ML estimates (not calculations)

[ML-r²SCAN+rVV10] BaB₂S₄(10-14) slab [R-3c, No. 167]: predicted forbidden gap width at the crystal surface = 2.71 eV